Q: What does ML-r²SCAN give for the (30-31) surface plane of LaZnAl$_{4}$ (No. 191)?
A: The workfunction is 3.8 eV.

Task: estimate the ML-r²SCAN result for the (100) surface plane of Sn$_{3}$Al$_{8}$ (No. 65).
Answer: workfunction 4.3 eV

Q: What does ML-r²SCAN give for the (103) surface plane of Co$_{6}$AlSi (No. 123)?
A: The workfunction is 4.7 eV.

Q: What does ML-r²SCAN give for the (01-12) surface plane of Mn$_{2}$FeIr (No. 152)?
A: The workfunction is 4.5 eV.

Q: What does ML-r²SCAN give for the (110) surface plane of Li$_{2}$ZnSn (No. 225)?
A: The workfunction is 3.8 eV.

Task: estimate the ML-r2SCAN+rVV10 result for the (210) surface plane of Ba$_{2}$Zn$_{5}$Ge$_{3}$ (No. 99).
Answer: workfunction 3.4 eV

Task: estimate the ML-r²SCAN result for the (201) surface plane of Fe$_{5}$Ge$_{3}$ (No. 123).
Answer: workfunction 4.6 eV

Q: What does ML-r²SCAN give for the (111) surface of Sc2CuZn (P4/mmm)?
A: The workfunction is 3.5 eV.

Task: estimate the ML-r²SCAN result for the (121) surface of Ba2CuIO6 (I4/m).
Answer: workfunction 4.4 eV

Q: What does ML-r²SCAN give for the (031) surface plane of Ca$_{2}$Hf (No. 71)?
A: The workfunction is 2.9 eV.

Q: What does ML-r²SCAN give for the (010) surface plane of Ga$_{2}$CuAuSn$_{2}$ (No. 26)?
A: The workfunction is 4.3 eV.

Task: estimate the ML-r²SCAN result for the (021) surface plane of NbPt$_{7}$ (No. 65).
Answer: workfunction 5.2 eV